K2SnCl6 (110)/hexagonal GaN (10-10) heterostructure | ML-r2SCAN+rVV10 with HSE06 band edges | hole barrier from K2SnCl6 into GaN -2.21 eV
hexagonal CuAlO2 (11-20)/HfS3 (001) heterostructure | ML-r2SCAN+rVV10 with HSE06 band edges | hole barrier from CuAlO2 into HfS3 0.91 eV
SrS2 (001)/Rb2PtC2 (10-10) heterostructure | ML-r2SCAN+rVV10 with HSE06 band edges | hole barrier from SrS2 into Rb2PtC2 -1.78 eV
Pmn21 Cu3PSe4(110) on Fm-3m K2Te(110) | ML-r2SCAN+rVV10 with HSE06 band edges | hole barrier from Cu3PSe4 into K2Te 0.52 eV
cubic HfO2 (110)/AlInP2 (001) [zincblende (100)] heterostructure | ML-r2SCAN+rVV10 with HSE06 band edges | hole barrier from HfO2 into AlInP2 -2.53 eV
Sn2S3 (001)/Ag4SiO4 (101) heterostructure | ML-r2SCAN+rVV10 with HSE06 band edges | hole barrier from Sn2S3 into Ag4SiO4 0.46 eV
Na2S (111)/CdP2 (110) heterostructure, lattice match 2 | ML-r2SCAN+rVV10 with HSE06 band edges | hole barrier from Na2S into CdP2 -1.38 eV
Pm-3m CsPbF3(110) on Fd-3m MgAl2O4(110), fit 2 | ML-r2SCAN+rVV10 with HSE06 band edges | hole barrier from CsPbF3 into MgAl2O4 2.00 eV
Cmce BaB2Se6(001) on Pm-3m BaZrO3(100) | ML-r2SCAN+rVV10 with HSE06 band edges | hole barrier from BaB2Se6 into BaZrO3 0.54 eV
SiC2N4 (100)/tetragonal GeO2 (100) heterostructure | ML-r2SCAN+rVV10 with HSE06 band edges | hole barrier from SiC2N4 into GeO2 1.66 eV
RbLuSe2 (11-20)/Sb2S3 (100) heterostructure | ML-r2SCAN+rVV10 with HSE06 band edges | hole barrier from RbLuSe2 into Sb2S3 0.50 eV
Li2O (111)/cubic ZrO2 (110) heterostructure | ML-r2SCAN+rVV10 with HSE06 band edges | hole barrier from Li2O into ZrO2 -0.19 eV